Estimates, from a fitted model

Each compound, then its ML-estimated a-axis lattice constant [nm]
FeMnVZn (No. 225) | 0.5954
LiN3(Rb2O) (No. 193) | 0.713
Sb0.06Bi0.94Te0.43S0.56Se0.01 (No. 164) | 0.4346
K2NaIn0.97Ce0.03F6 (No. 225) | 0.945
Zr4N2O5 (No. 108) | 0.795
Sm3GaC (Pm-3m) | 0.4898
Ni2Cu2OF6 (Fd-3m) | 0.844
Gd2CoAl4Ge2 (No. 139) | 0.4158
MgPdCl6 (No. 148) | 0.677
BaLi2GeO4 (I-42m) | 0.5600
CrCo (No. 194) | 0.2971
RbMn2Cu2F9 (R-3m) | 0.776
BaSb2Ag2 (No. 139) | 0.4801
Co2.97Zn1.01N0.9025Li0.0475O0.07 (No. 221) | 0.3777
Hg5B2Te8 (No. 216) | 0.839
Co0.86Te0.94S0.06 (No. 194) | 0.4321
KTbSe2 (No. 166) | 0.4207
Sr2LaRuO6 (No. 225) | 0.680
GdMgGe (P6/mmm) | 0.4962
CaIr (Pm-3m) | 0.3485
LuAlRu3 (Pm-3m) | 0.4531
RbVNiO4 (No. 148) | 0.5773
Cs0.86Li0.14Ru4O8 (No. 87) | 0.992
In2Ge2Se3S2 (No. 166) | 0.4382